Estimated by a model fitted to DFT

crystal & theory & remark & result \\
\hline
Cr(110) (Im$\bar{3}$m) on Ba$_2$ZrS$_4$(001) (I4/mmm) & estimated r2SCAN+rVV10 & this method failed a lab check: work of separation & work of interfacial separation 1.42 J/m^2 \\
Pm-3m VTc(110) on Pmmn TaNi3(010) & estimated r2SCAN+rVV10 & - & work of interfacial separation 5.3 J/m^2 \\
Pt(111) (Fm$\bar{3}$m) on Ni$_3$Si(111) (Pm$\bar{3}$m) & estimated r2SCAN+rVV10 & - & work of interfacial separation 4.31 J/m^2 \\
MoB$_2$(10$\bar{1}$4) covered by Al(111) & estimated r2SCAN+rVV10 & this method has passed no lab check, and failed one on pairs that react & work of separation (WoS) 2.68 J/m^2 \\
Pm-3n Nb3Pt(111) on P63mc InN(0001)A & estimated r2SCAN+rVV10 & this method failed a lab check: work of separation & work of interfacial separation 4.21 J/m^2 \\
Mo$_2$B(001) (I4/mcm) on Ru(0001) (P6$_3$/mmc) & estimated r2SCAN+rVV10 & - & work of interfacial separation 5.56 J/m^2 \\
Ca$_2$Sn(001) (Pnma) on AlN(11$\bar{2}$0) (P6$_3$mc) & estimated r2SCAN+rVV10 & - & work of interfacial separation 1.27 J/m^2 \\
PtCoO$_2$(01$\bar{1}$2) (R$\bar{3}$m) on Mo$_2$C(101) (Pbcn) & estimated r2SCAN+rVV10 & - & work of interfacial separation 3.1 J/m^2 \\